Machine-learning estimates, not calculations

VRh3(111) with an IrO2(101) overlayer
functional: ML-estimated r²SCAN+rVV10
work of separation per unit area: 3.86 J/m^2